Machine-learning estimates for possibly hypothetical materials

Calculations on Ba0.5Pb0.5SnO3/BaTi0.25Ge0.75O3 on Ba0.5Pb0.5SnO3(001) with an ML model of a dielectric-dependent hybrid with spin–orbit coupling (remark: this method failed a lab check) yield a conduction-band edge of BaTi$_{0.25}$Ge$_{0.75}$O$_3$ above that of Ba$_{0.5}$Pb$_{0.5}$SnO$_3$ of -0.03 eV.